- amorphous SiO<sub>2</sub>/HfO<sub>2</sub> with a mixed-oxide dipole layer (75% Ti, 25% Th): ML-DFT (r2SCAN) (remark: a learned potential made the glass; this method failed a lab check; the HfO2 is largely crystalline) Vth change -0.14 V